ML-r2SCANh predicts that Cs3Hg2SnBi [P21/m] has a formation energy per atom of -0.4 eV atom⁻¹. ML-DFT (r2SCAN) predicts that Zr and Hf on each other's sites in Hf3ZrN [Immm] (charge: 0) has a site-exchange energy for two neighboring atoms of 0.2 eV. ML-r2SCAN+rVV10 predicts that silver zinc tin sulfide [I-4] has an average LTC at 300 K excluding isotope scattering, from r2SCAN Boltzmann transport calculations of 0.7 W/m-K. ML-RPBE gives the (001) surface plane of Pd4Pt2Be5 [I4mm] an adsorption energy of atomic nitrogen at the GGA-RPBE level of 0.4 eV. ML-r2SCAN+rVV10 gives CdInPSe [R3m] an average LTC at 300 K excluding isotope scattering, from r2SCAN Boltzmann transport calculations of 11 W/m-K. ML-r2SCAN+rVV10 gives Ta4Co2PdSe12 (2L) (remark: this method failed a lab check) a work of adhesion of 0.34 J m⁻². ML-DFT (PBEsol) predicts that MnCu4Zn [P63mc] has a room-temperature resistivity of 12 uOhm cm. ML-r2SCAN+rVV10 with HSE06 band edges gives Cmcm InBr(010) on Pnma CaTiO3(001) a band offset VBM(film) − VBM(substrate) of 3.0 eV. ML-DFT (r2SCAN) gives melt-quenched amorphous P-B-W (7 at.% B and 3 at.% W, balance P) (remark: a learned potential made the glass; the modulus is about 15% above a fully relaxed glass's) a tensile modulus of 54 GPa. ML-DFT (r2SCAN) gives SrCa2Ti2O7 [I4/mmm] a shear elastic modulus of 97 GPa. ML-r2SCAN+rVV10 gives C10H4CuSe5O2 [P-1] a hole effective mass mh* of 5 m0. ML-hybrid DFT (HSE06) gives In_{Mg} in K2MgSiS4 [I-42m] (remark: further charges may be stable) a (+1/0) donor level above the valence band of 3.0 eV. ML-r2SCAN+rVV10 gives monolayer GaTe on ZrC(100) an unrelaxed interfacial cleavage energy of 0.4 J m⁻². ML-HSE06 on a learned potential's paths predicts that As hopping between interstitial positions in diarsenic trisulfide [C2/m] (ion charge: 3, path: the easiest) has an Em of 0.6 eV. ML-r2SCAN+rVV10 with HSE06 band edges gives Fm-3m Ni(100) on R-3m SrCN2(01-12) (remark: this method failed a lab check) an n-type Schottky barrier of 1.8 eV. ML-hybrid DFT (HSE06) predicts that P_{S} in Ta2Ni3S8 [Pbam] (remark: further charges may be stable) has a (0/-1) acceptor level above the valence band of 0.6 eV. ML-DFT (r2SCAN) predicts that the (110) surface plane of LuSiO2N [C2/c] has a surface energy per unit area of 1.4 J m⁻². ML-r2SCAN+rVV10 gives amorphous Zr44Hf32Al24 oxynitride with 30% N (remark: a learned potential made the glass) a formation energy per atom of -2.9 eV atom⁻¹. ML-HSE06 + spin-orbit coupling gives Zn0.375Cd0.625Se/In0.5Ga0.5As on Zn0.75Cd0.25Se(001) (remark: this method failed a lab check) a band offset CBM(second layer) − CBM(first layer) of 0.0 eV. an ML model of a dielectric-dependent hybrid + spin-orbit coupling gives a β-Al0.25In0.25Ga1.5O3/β-Al0.5In0.5GaO3 heterostructure, pseudomorphic on β-Al1.5Ga0.5O3(010) (remark: this method failed a lab check) a band offset CBM(second layer) − CBM(first layer) of -0.1 eV. ML-DFT (r2SCAN) gives the (201) surface plane of Zn2HgTe3 [P-4m2] a surface energy per unit area of 0.3 J m⁻². ML-r2SCAN+rVV10 predicts that C7H13Cl2N3OPt [P-1] has a hole effective mass mh* of 12 m0. ML-r2SCAN+rVV10 with HSE06 band edges predicts that LaZn(110)/Ag2GeO3(001) (remark: this method failed a lab check) has an n-type Schottky barrier of -0.2 eV. ML-DFT (r2SCAN) predicts that melt-quenched amorphous silicon strontium aluminum oxide (Si0.5Sr0.29Al0.21O1.605) (remark: a learned potential made the glass) has a static dielectric constant of 8.